Estimates from a network trained on simulations for possibly hypothetical materials

formula  method  remark  hole barrier from Sr0.5Pb0.5Zr0.75Hf0.25O3 into KTa0.5Nb0.5O3 [eV]
Sr0.5Pb0.5Zr0.75Hf0.25O3/KTa0.5Nb0.5O3 on SrTiO3(001)  an ML model of a dielectric-dependent hybrid with spin–orbit coupling  this method failed a lab check  1.2